Machine-learning estimates, not calculations

ML-estimated HSE06 predicts that a Se atom occupying a Si site beside P substituting for Si in 3C-SiC (space group F-43m) has a neutral binding energy of 0.08 eV.

surrogate HSE06 predicts that a Na atom occupying a Si site next to a Ti_Si substitution in β-Si3N4 has a fixed-charge binding energy for Na_Si(-3) + Ti_Si(-1) → Na_Si–Ti_Si(-4) of -1.38 eV.

estimated HSE06 gives an interstitial O atom immediately neighbouring a single Cu interstitial in monoclinic HfO2 (space group P21/c) a binding energy of the pair in charge state +2 of 0.26 eV.

ML-predicted HSE06 gives Mo on In's site next to interstitial Fe in c-In2O3 a charge-conserving binding energy for Mo_In(+2) + Fe_i(+1) → Mo_In–Fe_i(+3) of -0.52 eV.

surrogate HSE06 gives the W-on-In substitution and a single Te atom replacing O side by side in InGaZnO4 (space group P2/m) (an ordered alloy) a binding energy (positive if they attract) (Te_O(0) + W_In(+3) → Te_O–W_In(+3)) of 0.26 eV.

ML-HSE06 predicts that a single Cd atom replacing Al next to interstitial N in wurtzite AlN has a binding energy for E_F pinned at the conduction band's bottom of -1.16 eV.

ML-estimated HSE06 gives a N_i interstitial beside zirconium replacing an aluminum atom in alpha-Al2O3 (space group R-3c) a binding energy (positive if they attract) (Zr_Al(+1) + N_i(-1) → Zr_Al–N_i(0)) of 1.54 eV.

ML-estimated HSE06 gives a complex of Ni on the Ge sublattice and one Bi atom in place of a host Ge atom at nearest-neighbour separation in germanium an energy lowering upon pairing, Bi_Ge(+1) + Ni_Ge(0) → Bi_Ge–Ni_Ge(+1) of 0.3 eV.

ML-estimated HSE06 predicts that B on Zr's site next to Cd on Zr's site in HfZrO4 (space group Pc) (an ordered alloy) has a pair binding energy at total charge -3 of 0.18 eV.

ML-HSE06 predicts that C on the Si site paired with Zn at a Si site in α-quartz SiO2 has a pair binding energy (C_Si(+1) + Zn_Si(0) → C_Si–Zn_Si(+1)) of 1.33 eV.

ML-estimated HSE06 predicts that substitutional Al on the Zn site immediately neighbouring a single Ti atom replacing Zn in wurtzite ZnO has a pair binding energy at total charge +2 of -0.54 eV.

ML-HSE06 predicts that As at a Ga site paired with a Sc_Ga substitution in zinc-blende GaAs has a binding energy (attraction positive) for As_Ga(0) + Sc_Ga(0) → As_Ga–Sc_Ga(0) of 0.12 eV.

ML-HSE06 gives interstitial Cl as a nearest neighbour of Zn at a site normally held by Ga in monoclinic Ga2O3 a E_B (neutral) of 2.73 eV.

surrogate HSE06 predicts that Hf on B's site next to interstitial H in bulk hexagonal BN has a binding energy for Hf_B(+1) + H_i(+1) → Hf_B–H_i(+2) of 0.02 eV.

surrogate HSE06 gives As on N's site next to Sr on Ga's site in wurtzite GaN a fixed-charge binding energy (q = +3) of 1.18 eV.

ML-predicted HSE06 gives Nb on Si's site next to Zr on Si's site in Si2N2O (space group Cmc21) a binding energy for Nb_Si(+1) + Zr_Si(0) → Nb_Si–Zr_Si(+1) of 0.28 eV.